Surrogate-model predictions

{"compound": "CuI(110) (F-43m) covered by HfSi(001) (Pnma)", "method": "ML-predicted r2SCAN+rVV10", "remark": "this method failed a lab check: work of separation", "interfacial work of separation [J m⁻²]": 1.09}
{"compound": "Pm-3n Cr3Si(111) on Pbcn Mo2C(010)", "method": "ML-predicted r2SCAN+rVV10", "interfacial work of separation [J m⁻²]": 5.32}
{"compound": "InPO4(010) (Cmcm) covered by MgAg(100) (Pm-3m)", "method": "ML-predicted r2SCAN+rVV10", "remark": "this method failed a lab check: work of separation", "interfacial work of separation [J m⁻²]": 2.19}
{"compound": "I4/mcm Ta2Si(101) on P-6m2 TaN(10-10)", "method": "ML-predicted r2SCAN+rVV10", "interfacial work of separation [J m⁻²]": 3.44}